Estimates for ideal, clean interfaces

We ran surrogate r2SCAN+rVV10 on Pm3̄m SrHg (100)/Pm3̄m VTc (110) and found that its W_sep is 2.38 J m⁻².

When Fm3̄m LaS (100)/P6/mmm HfB₂ (101̄1) is calculated with surrogate r2SCAN+rVV10, the W_sep is 1.77 J m⁻².

When P4/nmm LaSF (001)/P4/nmm SrHCl (001) is calculated with surrogate r2SCAN+rVV10, the W_sep is 0.92 J m⁻².

When P63/mcm Ti5Si3(10-10) on P6/mmm YB2(10-11) is calculated with surrogate r2SCAN+rVV10, the W_sep is 3.26 J m⁻².

We ran surrogate r2SCAN+rVV10 on a Cu₃Au (111) coating on rock salt-structured VN (001) (remark: this method has passed no lab check, and failed one on pairs that react) and found that its W_sep is 1.66 J m⁻².

We ran surrogate r2SCAN+rVV10 on P4/nmm BiOI (001)/C2/c LiTa₃O₈ (110) and found that its W_sep is 0.14 J m⁻².

When P63/mmc Tl(10-10) on P63/m Ti3Se4(11-20) is calculated with surrogate r2SCAN+rVV10, the W_sep is 0.44 J m⁻².

We ran surrogate r2SCAN+rVV10 on P4/mmm TiAl(110) on Fm-3m Ag(110) and found that its W_sep is 2.43 J m⁻².

When Fm-3m HfO2(111) on P42/mnm TiO2(110) is calculated with surrogate r2SCAN+rVV10, the W_sep is 0.61 J m⁻².

We ran surrogate r2SCAN+rVV10 on P6₃/mmc V₂AlC (0001)/Im3̄m Fe (100) and found that its W_sep is 5.15 J m⁻².

We ran surrogate r2SCAN+rVV10 on P-62m CaAgP(10-10) on P-6m2 InSe(0001) and found that its W_sep is 0.64 J m⁻².

When a Re (0001) coating on rhombohedral perovskite-structured LaAlO₃ (101̄0) is calculated with surrogate r2SCAN+rVV10 (remark: this method failed a lab check: a work of adhesion's change between two substrates), the W_sep is 1.2 J m⁻².